Machine-learning estimates for materials that may not exist (not first-principles results)

With ML-r2SCAN+rVV10, we obtain for Y4BiSe5 in I4 an estimated energy gap of 0.0 eV.
With ML-r2SCAN, we obtain for the RhGe/Ge (111) contact a specific interfacial energy of 0.8 J m⁻².
With ML-HSE06+SOC, we obtain for In0.125Ga0.875As0.0625Sb0.9375/Al0.25Ga0.75As0.125Sb0.875 on InAs0.5Sb0.5(001) (remark: this method failed a lab check) a valence band offset of the first layer with respect to the second layer of 0.1 eV.
With ML-r2SCAN+rVV10, we obtain for amorphous P2O5-SiO2-Ta2O5 (34.8 mol% P2O5 and 13.3 mol% Ta2O5, balance SiO2) (remark: a learned potential made the glass) a density ρ of 3.3 g cm⁻³.
Calculations on amorphous Si68Mg28Ta4 oxide with ML-HSE06 (remark: a learned potential made the glass) yield an estimated gap with tail states of 5.5 eV.
With ML-r2SCAN, we obtain for HgAgSeF in Pm a high-frequency relative permittivity of 6.7.
Calculations on Cl on O's site in MgMoTeO6 in P21212 with ML-HSE06 (remark: further charges may be stable) yield a trap level Et − Ev (1+/0) of 3.0 eV.
Calculations on the Co (10-10)/monolayer SnSe2 junction with ML-r2SCAN+rVV10 yield an unrelaxed work of separation W_sep of 4.9 J m⁻².
Calculations on Na3ScP2 in Ibam with ML-r2SCAN+rVV10 yield a shear elastic modulus of 17 GPa.
Calculations on amorphous Mo43Zr35Al22 oxide with ML-r2SCAN with HSE06's shift (remark: a learned potential made the glass; this method failed a lab check) yield an estimated band gap energy by the Tauc method of 4.1 eV.
Calculations on monolayer ZrS2 on Cu(110) with ML-r2SCAN+rVV10 with HSE06 band edges (remark: this method failed a lab check) yield a barrier height ΦBn of 0.4 eV.
Calculations on amorphous S19Se48Si33 with ML-r2SCAN (remark: a learned potential made the glass) yield a DC dielectric constant of 5.5.